Estimated by a model fitted to DFT

| Formula | Symmetry | Case | Functional | Remark | Result |
|---|---|---|---|---|---|
| 4H-SiC | P63mc | N on Si's site next to interstitial F | surrogate HSE06 | - | binding energy (positive if they attract) (N_Si(+1) + F_i(-1) → N_Si–F_i(0)) 1.57 eV |
| HfO2 | Pca21, no. 29 | Mn_{i}–Al_{Hf} pair | ML-HSE06 | - | binding energy (positive if they attract) (Fermi level at the conduction band's bottom) 0.07 eV |
| alpha-Al2O3 | - | Y_{Al}–Li_{Al} pair | ML-estimated HSE06 | shallow levels aren't counted | transition level above valence band (+1/0) 0.83 eV |
| diamond cubic Si | Fd-3m, no. 227 | Co_{i}–Sb_{Si} pair | estimated HSE06 | shallow levels aren't counted | transition level above valence band (+2/+1) 0.74 eV |
| wurtzite GaN | P63mc, no. 186 | Be_{i}–V_{N} pair | surrogate HSE06 | - | binding energy (positive if they attract) (v_N(+1) + Be_i(+2) → v_N–Be_i(+3)) -0.49 eV |